Estimated by a model fitted to DFT

1. cuprite Cu2O, nearest-neighbor pair of P at an O site and O on the Cu site: ML-estimated HSE06 (remark: shallow levels aren't counted) ε(+2/+1) referenced to the valence band edge 0.24 eV
2. cubic Sc2O3, nearest-neighbor pair of a Cr atom at an interstitial site and Se at an O site: surrogate HSE06 association energy for Se_O(+2) + Cr_i(+3) → Se_O–Cr_i(+5) -1.04 eV
3. baddeleyite-type HfO$_2$, interstitial copper complexed with interstitial vanadium: ML-predicted DFT-HSE06 (remark: shallow levels aren't counted) ε(+2/+1) − E$_v$ 3.76 eV
4. hexagonal La2O3 (space group P-3m1), complex of S substituting for O and W in place of one La atom: ML-predicted HSE06 reaction energy gain for S_O(+4) + W_La(+3) → S_O–W_La(+7) -0.75 eV
5. wurtzite GaN, Al_Ga substitutional defect and Te occupying one N site on neighbouring sites: estimated HSE06 (remark: shallow levels aren't counted) energy of the +2/+1 transition above the valence band top 0.18 eV
6. zircon, ZrSiO4, Mo_Si-Be_i pair: surrogate HSE06 (remark: shallow levels aren't counted) transition level above valence band (+3/+2) 2.79 eV
7. TiO2 (space group P42/mnm), H interstitial, q = -1, rutile: surrogate r2SCAN migration barrier 0.69 eV
8. tetragonal rutile SnO2, one Nb atom in place of a host Sn atom immediately neighbouring a single Nb atom replacing Sn: ML-estimated HSE06 binding energy with the Fermi level at the valence band's top -0.18 eV
9. α-SnO (space group P4/nmm), nearest-neighbor pair of a Te atom occupying an O site and La in place of one Sn atom: estimated HSE06 (remark: shallow levels aren't counted) location of ε(+1/-1) above the valence band edge 0.43 eV
10. β-Si3N4, first-neighbour pair formed by Ga occupying one Si site and the P_Si substitutional defect: ML-HSE06 binding energy (positive if they attract) (between neutral defects) 4.95 eV
11. tetragonal SrTiO3 (space group I4/mcm), Ta occupying one Ti site as a nearest neighbour of Sc substituting for Sr: ML-HSE06 neutral complex dissociation energy -0.09 eV
12. rhombohedral LaAlO3, Hf occupying one Al site as a nearest neighbour of a single B atom replacing Al: ML-estimated HSE06 binding energy of the -1 complex 0.23 eV